Neural-network predictions for known or invented materials (not calculations)

According to ML-DFT-r2SCAN, Al₀.₄₇Si₀.₂₈Zn₀.₂₅O₁.₅₁₅ glass (remark: a learned potential made the glass) has a static dielectric constant of 7.8.

At the ML-DFT-r2SCAN level, hafnium aluminum magnesium oxynitride glass (Al/(Hf+Al+Mg) = 0.32, Mg/(Hf+Al+Mg) = 0.3, N/(N+O) = 0.11) (remark: a learned potential made the glass) shows a static dielectric constant of 14.0.

At the ML-DFT-r2SCAN level, Ba₀.₅₇La₀.₄₃O₁.₂₁₅ glass (remark: a learned potential made the glass) shows a static dielectric constant of 19.9.

At the ML-DFT-r2SCAN level, Zr₀.₁₃Te₀.₁₁S₀.₇₆ glass (remark: a learned potential made the glass) shows a static dielectric constant of 11.2.

According to ML-DFT-r2SCAN, Hf₀.₄₅B₀.₃₄Si₀.₂₁O₁.₈₃ glass (remark: a learned potential made the glass) has a static dielectric constant of 9.3.

At the ML-DFT-r2SCAN level, Hf₀.₄₇Zr₀.₃₂Nb₀.₂₁O₂.₁₀₅ glass (remark: a learned potential made the glass) shows a static dielectric constant of 21.5.

According to ML-DFT-r2SCAN, Hf₀.₇₃La₀.₁₅Y₀.₁₂O₁.₈₆₅ glass (remark: a learned potential made the glass) has a static dielectric constant of 20.1.

At the ML-DFT-r2SCAN level, Ti₀.₆N₀.₀₈H₀.₃₂ glass (1.936 g/cm3) (remark: a learned potential made the glass) shows a static dielectric constant of 15.3.

According to ML-DFT-r2SCAN, silicon phosphorus oxynitride glass (P/(Si+P) = 0.34, N/(N+O) = 0.48) (remark: a learned potential made the glass) has a static dielectric constant of 6.12.

At the ML-DFT-r2SCAN level, Zn₀.₇₈Sn₀.₁₂Hf₀.₁O₁.₂₂ glass (remark: a learned potential made the glass) shows a static dielectric constant of 14.4.

At the ML-DFT-r2SCAN level, B₀.₄₁Si₀.₃₂Ge₀.₂₇O₁.₇₉₅ glass (remark: a learned potential made the glass) shows a static dielectric constant of 4.15.

At the ML-DFT-r2SCAN level, amorphous Si83B17 oxynitride with 71% N (remark: a learned potential made the glass) shows a static dielectric constant of 6.86.

At the ML-DFT-r2SCAN level, Sb₀.₅₇P₀.₀₃Se₀.₄ glass (remark: a learned potential made the glass) shows a static dielectric constant of 36.6.

At the ML-DFT-r2SCAN level, amorphous Sn39Ge27Lu24Ga10 oxide (remark: a learned potential made the glass) shows a static dielectric constant of 12.8.

According to ML-DFT-r2SCAN, amorphous La85Zr9B6 oxynitride with 74% N (remark: a learned potential made the glass) has a static dielectric constant of 28.3.

At the ML-DFT-r2SCAN level, amorphous Te68Zn16Zr14Hf2 oxide (remark: a learned potential made the glass) shows a static dielectric constant of 18.9.